Values estimated by a neural network for materials that may not exist

amorphous Si-Hf-O-N (cation ratio Si:Hf = 93:7, N/(N+O) = 0.37) | ML-r²SCAN (remark: a learned potential made the glass) | static relative permittivity 6.22
single-layer TiS3 contacted by Al(111) | ML-r2SCAN+rVV10 with HSE06 band edges (remark: this method failed a lab check) | n-SBH 0.16 eV
CSn4 (space group P-3m1) | ML-r²SCAN | elastic shear modulus 30.2 GPa
Cu5Sc (space group P6/mmm) | ML-r²SCAN (remark: without LO-TO splitting) | highest phonon wavenumber at q = 0 (without LO–TO splitting) 300 cm^-1
ZnBe4O5 (space group I-4) | ML-r²SCAN | bulk modulus K 208 GPa
Ac4S9Tl2 (space group P-3c1), S self-interstitial, at the allowed chemical potentials that minimize its formation energy | ML-r2SCAN+rVV10 with HSE06 band edges (remark: further charges may be stable) | formation energy ΔEf with the Fermi level at the center of the bandgap 0.77 eV
In3Ir4Sc (space group I4/mmm), neutral In vacancy, indium-rich environment | ML-LDA | defect formation energy 1.74 eV
Sc3GaAg4Se8 (space group I4/m), Sr on Ag's site | ML-HSE06 (remark: further charges may be stable) | (+1/0) donor level above the valence band 0.80 eV
BNV3 (space group P-3m1) | ML-r²SCAN | E_f -0.92 eV/atom
P8Si (space group P-1), P vacancy | ML-DD-RSH-CAM (remark: further charges may be stable) | (0/−1) acceptor level above the valence band 0.84 eV
GaPd3Sr2 (space group P63/mmc), (11-22) surface | ML-r²SCAN | workfunction 2.84 eV
C10H10NiN6O6 (space group P-1) | ML-r2SCAN+rVV10 (remark: without LO-TO splitting) | highest phonon wavenumber at q = 0 (without LO–TO splitting) 3453 cm^-1